According to ML-r2SCAN meta-GGA, the lithium beryllium zinc arsenide Li2BeZnAs2 (I-42d, tetragonal) has a hole polaron binding energy of 20.4 meV. According to ML-r2SCAN+rVV10 and r2SCAN, Ba5OSe4 (I4, tetragonal) has a hole polaron binding energy of 97 meV. According to ML-r2SCAN meta-GGA, the mercury zinc selenide HgZn7Se8 (F-43m, cubic) has a hole polaron binding energy of 26.3 meV. According to ML-r2SCAN meta-GGA, the scandium aluminum chromium sulfide Sc2AlCrS6 (R3, rhombohedral) has a hole polaron binding energy of 56 meV. At the ML-r2SCAN+rVV10 and r2SCAN level, Tl3SbSe4 (I-43m, cubic) shows a hole polaron binding energy of 23.9 meV. At the ML-r2SCAN+rVV10 and r2SCAN level, Ca5TeSe4 (I4/m, tetragonal) shows a hole polaron binding energy of 52 meV. At the ML-r2SCAN meta-GGA level, the tantalum ruthenium arsenide TaRuAs (F-43m, cubic) shows a hole polaron binding energy of 12.0 meV. At the ML-r2SCAN meta-GGA level, Be2SnGeSb4 (I-4, tetragonal) shows a hole polaron binding energy of 1.42 meV.